Formula  Symmetry  System  Theory  Remark  Result
non-crystalline B0.51Ti0.49O0.71N0.69  -  -  ML-r2SCAN meta-GGA  a learned potential made the glass  static k value 16.8
monoclinic Gd2O2Se (gadolinium oxyselenide)  C2/c, #15  interstitial lithium  ML-DD-RSH-CAM  further charges may be stable  (0/+) level relative to the valence band maximum 3.74 eV
non-crystalline Si0.09B0.58H0.33 (1.624 g/cm3)  -  -  ML-r2SCAN+rVV10  a learned potential made the glass  ΔE_form 0.09 eV atom⁻¹
SnIn2Se4  Fddd  In on Se's site  ML-HSE06 hybrid DFT  further charges may be stable  (0/+) level relative to the valence band maximum 1.31 eV
PrTh3  Pm-3m  -  ML-r2SCAN meta-GGA  -  ρ(300 K) 32.7 micro-ohm cm
rutile RuO2(110)/tetragonal BaSrTi2O6(110) [perovskite (100)] interface  -  -  ML-r2SCAN+rVV10 with HSE06 band edges  this method failed a lab check  n-type Schottky barrier 1.45 eV
monoclinic Na2Fe3SbO8(2 0 -1)  Cm, #8  -  ML-r2SCAN+U  -  ionization energy 5.05 eV
monoclinic ZnMgSe2  P2_1/c, #14  temperature: 300  ML-r2SCAN meta-GGA  -  isotopically pure average lattice thermal conductivity at room temperature (r2SCAN, BTE) 5.6 W/(m K)